Estimates for ideal, clean interfaces

- I-42d CuInTe2(001) on F-43m TmNiSb(100): ML-predicted r2SCAN+rVV10 W_sep 1.76 J m-2